orthorhombic Ca₂Ga₂Se₂S₃ (Pbca, #61), (001) slab; ML-r²SCAN; surface energy per unit area 0.45 J/m²
hexagonal Ag₃Sr₃RhSn₂ (P-62m, #189), (11-20) slab; ML-r²SCAN; r²SCAN adsorption energy of H -0.56 eV
WO2 (P63/mmc), W vacancy; ML-r2SCAN+rVV10 with HSE06 band edges (remark: further charges may be stable); acceptor ionization energy (0/−) 0.63 eV
orthorhombic CsLiSO₄·H₂O (Pbca, #61); ML-r²SCAN; conduction-band effective mass 0.52 m_0
W host with Bi solute at T = 800 K; ML-r²SCAN; free energy of solute segregation to grain boundaries -2.31 eV
LiSb2F12 (P-1), (001) surface; ML-r2SCAN+rVV10; ionization energy 10.27 eV
tetragonal Ca₁₁MnCuBi₂Pt₄ (P4/nmm, #129), (001) slab; ML-r²SCAN; electron work function 3.46 eV
hexagonal UFe₆Ge₆ (P6/mmm, #191); ML-HSE; predicted Eg 0.00 eV